Source of all values: a machine-learned model estimating the named method's output, not calculations or measurements. Some random noise has been added.

The ML-r2SCAN value of the best-site segregation energy for one Hf atom in an interstitial position at the interface of Ge(001) with an overlayer of Pt3Si (remark: an idealized interface) is about -2.2 eV.
Modelling the Si-on-Ge substitution at the boundary between Ge(001) and a film of In (body-centred tetragonal) (remark: an idealized interface) with ML-r2SCAN, one finds that the segregation energy (energy change on moving the dopant from inside the semiconductor to its most stable interface site) is -0.2 eV.
The ML-r2SCAN result for the segregation energy (final minus initial energy as the dopant leaves the semiconductor interior for the best interface site) of the Ni interstitial at the buried interface of K-covered Si(001) (remark: an idealized interface) is -0.77 eV.
Applied to an interface between Nb3Pt (relaxed from COD 1538015) and Si(110) containing interstitial Hf (remark: an idealized interface), ML-r2SCAN gives the segregation energy (best interface site versus semiconductor bulk, negative values favour pile-up) as -2.5 eV.
The segregation energy (energy change on moving the dopant from inside the semiconductor to its most stable interface site) that ML-r2SCAN assigns to the Zr_i defect at the interface that Ge(001) forms with YGe (remark: an idealized interface) is -0.2 eV.
For a system consisting of the N interstitial at the amorphous Y0.8Al0.2O1.5/Si(001) interface (remark: an idealized interface; a learned potential made the glass), the ML-r2SCAN segregation energy (minimum dopant energy over interface sites minus its energy within the semiconductor) is about -2.1 eV.
The ML-r2SCAN data give the bulk-to-interface segregation energy for the As_Si substitutional defect at the plane of contact between amorphous La0.8Si0.2O1.6 and Si(001) (remark: an idealized interface; a learned potential made the glass) as -0.39 eV.
For a single Al atom replacing Si at the interface between LaSn3 and Si(001) (remark: an idealized interface), the dopant segregation energy at the ML-r2SCAN level of theory is about -1.1 eV.
If ML-r2SCAN is used for the Al interstitial located at the Si(001)/Rh2Ge boundary (remark: an idealized interface), the resulting segregation energy per atom (most stable interface position minus a position inside the semiconductor) is -4.0 eV.
ML-r2SCAN interface segregation energy for S occupying one Si site at the plane of contact between YSb (rock salt) and Si(001) (remark: an idealized interface): about -3.2 eV.
The ML-r2SCAN prediction for the segregation energy (minimum dopant energy over interface sites minus its energy within the semiconductor) of the ErGa3/Ge(001) heterointerface hosting the N interstitial (remark: an idealized interface) is -2.8 eV.
Question: For the Cl interstitial located at the Si(110)/La boundary (remark: an idealized interface), what is the solute segregation energy (energy with the dopant at its preferred interface site less that with it in the semiconductor) in ML-r2SCAN? Answer: -5.25 eV.
The predicted dopant segregation energy (best interface site relative to the semiconductor interior, negative if the interface is preferred) for an interstitial Hf atom at the Ir2Si (Co2Si type)/SiGe(110) interface (remark: an idealized interface), using ML-r2SCAN, is about -3.45 eV.
For an extra Co atom between lattice sites at the amorphous Sc0.9Si0.1O1.55/Ge(001) interface (remark: an idealized interface; a learned potential made the glass), the ML-r2SCAN dopant segregation energy is -1.0 eV.
The ML-r2SCAN value of the dopant segregation energy (positive if the dopant prefers the semiconductor interior to every interface site) for substitutional B at the interface that Si3Ge(001) forms with amorphous Ta0.8B0.2O2.3 (remark: an idealized interface; a learned potential made the glass) is 0.08 eV.
The segregation energy per dopant atom for F at an interstitial site at the interface between Ti5Ge3 and Ge(001) (remark: an idealized interface), according to ML-r2SCAN, is -1.7 eV.
With ML-r2SCAN, the minimum segregation energy (interface minus semiconductor interior, at the most favourable site) for an interface between YCu2 and Si(111) containing an extra Co atom between lattice sites (remark: an idealized interface) is -1.9 eV.
